Rough figures, taken from calculations and perturbed at random.

Method: approximate r2SCAN+rVV10 with HSE06 band edges; property: p-type Schottky barrier height; structure: monolayer Sb2Te3 contacted by In(101) (remark: this method failed a lab check: a barrier's change between two contacts, against spectra); value: about 1.2 eV.
Based on approximate r2SCAN+rVV10 with HSE06 band edges, the p-type Schottky barrier height for L12 TmIn3(111) deposited on rhombohedral MoS2(0001) (remark: this method failed a lab check: a barrier's change between two metals on one substrate; 4f levels left out) is estimated at 0.45 eV.
We consider hexagonal TiB2(0001) deposited on orthorhombic Sb2S3(100) (remark: this method failed a lab check: a barrier's change between two metals on one substrate), for which the approximate r2SCAN+rVV10 with HSE06 band edges p-type Schottky barrier height is 0.30 eV.
For a system consisting of ZrAl3 in contact with 3C-SiC(001) (remark: this method failed its lab check), the approximate r2SCAN with HSE06 band edges p-type Schottky barrier height is about 1.68 eV.
For the hole injection barrier for amorphous Si0.7Al0.3O1.85/monolayer MoS2 (remark: a learned potential made the glass; this method failed its lab check), the approximate r2SCAN with hybrid band edges value is 3.78 eV.
Result for CoSi in contact with H-terminated diamond(111) (remark: this method failed its lab check), approximate r2SCAN with HSE06 band edges level, p-type Schottky barrier height: about 0.66 eV.
The approximate r2SCAN+rVV10 with HSE06 band edges p-type Schottky barrier height for rhombohedral MoB2(01-12) deposited on cubic HfO2(111) (remark: this method failed a lab check: a barrier's change between two metals on one substrate) is about 3.5 eV.
The entry for Y5Si3 in contact with InP(001) (remark: this method failed its lab check) records the approximate r2SCAN with HSE06 band edges p-type Schottky barrier height as 0.9 eV.
Within the approximate r2SCAN with HSE06 band edges approximation, the p-type Schottky barrier height for V3B2 on InGaP2(110) (remark: this method failed its lab check) takes the value about 1.11 eV.
For the p-type Schottky barrier height of Ca2N on 3C-SiC(001) (remark: this method failed its lab check), approximate r2SCAN with HSE06 band edges yields about 1.71 eV.
Method: approximate r2SCAN with HSE06 band edges; property: p-type Schottky barrier height; structure: PdH in contact with InGaP2(110) (remark: this method failed its lab check); value: 1.5 eV.
In approximate r2SCAN with hybrid band edges, the hole injection barrier associated with amorphous Be0.9Ga0.1O1.05/GaN (remark: a learned potential made the glass) is 2.10 eV.
Result for cubic ZrRu(100) deposited on orthorhombic La3TaO7(110) (remark: this method failed a lab check: a barrier's change between two metals on one substrate), approximate r2SCAN+rVV10 with HSE06 band edges level, p-type Schottky barrier height: about 2.99 eV.
We consider rhombohedral Sb(01-15) deposited on rhombohedral ZnPtF6(12-32) (remark: this method failed a lab check: a barrier's change between two metals on one substrate), for which the approximate r2SCAN+rVV10 with HSE06 band edges p-type Schottky barrier height is 3.74 eV.
The short answer is that the approximate r2SCAN with HSE06 band edges p-type Schottky barrier height for Ho in contact with AlAs(001) (remark: this method failed a lab check: a barrier's change between two contacts on one III–V crystal; this method failed a lab check: a barrier's change between two nitrides or other such compounds on Si or Ge; 4f levels left out) is about 1.54 eV.
